crystal	space group	system	theory	remark	result
Mo(110) on WO3(001) (monoclinic tungsten trioxide structure)	-	-	ML-r2SCAN+rVV10	this method failed a lab check	work of adhesion (limited to the metal's work of cohesion) 1.8 J/m2
Zr3O3N2	Cm, no. 8	Al incorporated on the Zr sublattice, growth conditions giving the lowest defect formation energy	ML-r2SCAN with HSE06 band edges	further charges may be stable	E_form at the VBM (q = -1) 4.0 eV